Crystal	Theory	Remark	Effective work function [eV]
crystalline Nb₃TaAu₄/amorphous ZrO₂ stack	ML-r²SCAN	a learned potential made the glass; this method failed a lab check	3.98